However they are worded, all statements below give machine-learned estimates of the named method's results, not calculations or measurements. Some random noise has been added.

For interstitial Cl at the plane of contact between a-Zr0.9Y0.1O1.95 and Si (001) (remark: an idealized interface; a learned potential made the glass), we find the ML-predicted r²SCAN interfacial segregation energy (energy at the preferred interface site, taking the semiconductor interior as zero) to be -2.5 eV.
What does ML-predicted r²SCAN give for the segregation energy (negative when the best interface site is more stable than a site inside the semiconductor) of the Nb_i defect where ZrVSi (relaxed from COD 9008332) meets Si (110) (remark: an idealized interface)? -2.2 eV.
If ML-predicted r²SCAN is used for the Zr5Ge3/SiGe (110) interface with C on the Si sublattice (remark: an idealized interface), the resulting interfacial dopant segregation energy is -1.8 eV.
According to ML-predicted r²SCAN, the interfacial segregation energy (energy at the preferred interface site, taking the semiconductor interior as zero) for substitutional C on the Si site at the junction of Cr and SiGe (001) (remark: an idealized interface) equals -1.7 eV.
Result for an extra F atom between lattice sites at the interface of Si (001) with an overlayer of Zn (remark: an idealized interface), ML-predicted r²SCAN level, dopant segregation energy (positive if the dopant prefers the semiconductor interior to every interface site): about -1.71 eV.
The value we adopt for the ML-predicted r²SCAN interface segregation energy (lowest-energy interface site minus semiconductor bulk site) of the F_i defect at the boundary between SiGe (001) and a film of a-Ti0.6Zn0.4O1.6 (remark: an idealized interface; a learned potential made the glass) is -1.4 eV.
Evaluating the interfacial segregation energy for the Sb_Si substitutional defect sitting between the RhGa film and the Si (001) surface (remark: an idealized interface) with ML-predicted r²SCAN gives -1.03 eV.
Evaluating the segregation energy per dopant atom for the In_Si substitutional defect at an interface site in the TaB2/Si (111) stack (remark: an idealized interface) with ML-predicted r²SCAN gives -1.1 eV.
ML-predicted r²SCAN puts the bulk-to-interface transfer energy (dopant energy at the best interface site minus that in the semiconductor) for Te on a host lattice site placed at the FeCo2Si-on-Si (110) interface (remark: an idealized interface) at -1.87 eV.
